Surrogate-model predictions

* orthorhombic LaRh(010)/orthorhombic ZnSb(010): ML-estimated r2SCAN+rVV10 (remark: this method failed a lab check: work of separation) work of separation (WoS) 1.54 J/m^2
* cubic Ir₃Ge₇(110)/cubic Ni(111): ML-estimated r2SCAN+rVV10 work of separation (WoS) 3.36 J/m^2